Approximate values from a learned model for possibly hypothetical materials

With ML-HSE06, we obtain for Tl4HfSe4 in P-1, triclinic a predicted direct band gap of 2.00 eV.

With ML-HSE06, we obtain for TaNb3O10 in P1 a predicted direct band gap of 3.99 eV.

With ML-HSE06, we obtain for Si10H8F5O4Re in P-1, triclinic a predicted direct band gap of 3.21 eV.

Calculations on RbIn2ZrCl6 in P-1 with ML-HSE06 yield a predicted direct band gap of 2.26 eV.

Calculations on Cs2Se in P63/mmc with ML-r2SCAN+rVV10 yield a predicted direct band gap of 2.40 eV.

Calculations on KVWF6 in P312, trigonal with ML-r2SCAN+U yield a predicted direct band gap of 2.67 eV.

With ML-HSE06, we obtain for TlCdPRh2Br12 in P-1 a predicted direct band gap of 1.96 eV.

Calculations on Bi4BGe4O14(AsO4) in Pm, monoclinic with ML-HSE06 yield a predicted direct band gap of 4.29 eV.

With ML-GW (G0W0 from r2SCAN), we obtain for BaTiGe2O7 in Cmcm, orthorhombic a predicted direct band gap of 5.79 eV.

Calculations on Sn3SiO5 in Pnma, orthorhombic with ML-HSE06 yield a predicted direct band gap of 2.61 eV.

Calculations on LiAgBeGeS4 in Pc, monoclinic with ML-r2SCANh yield a predicted direct band gap of 3.62 eV.

Calculations on KNpCl6 in C2/m, monoclinic with ML-HSE06 yield a predicted direct band gap of 2.47 eV.